{"formula": "YbMo6S8", "sg": "R-3", "xc": "ML-r2SCAN", "real part of the relative permittivity at 633 nm": 17}
{"formula": "orthorhombic Y2Ru3Si5", "sg": "Ibam", "xc": "ML-r2SCAN", "real part of the relative permittivity at 633 nm": 8}
{"formula": "cubic Zr2TiAg", "sg": "Fm-3m", "xc": "ML-r2SCAN", "real part of the relative permittivity at 633 nm": -8}
{"formula": "Pb4ScSe5", "sg": "I4/m", "xc": "ML-r2SCAN", "real part of the relative permittivity at 633 nm": 19}
{"formula": "Pt3CoS4", "sg": "P-43m", "xc": "ML-r2SCAN", "real part of the relative permittivity at 633 nm": 8}
{"formula": "hexagonal LaScGe3", "sg": "P6_3/mmc", "xc": "ML-r2SCAN", "real part of the relative permittivity at 633 nm": 6}
{"formula": "hexagonal Zn2CuAuO3", "sg": "P6_3/mmc", "xc": "ML-r2SCAN", "real part of the relative permittivity at 633 nm": 3}
{"formula": "tetragonal AgMnOW", "sg": "P4/nmm", "xc": "ML-r2SCAN", "real part of the relative permittivity at 633 nm": 1}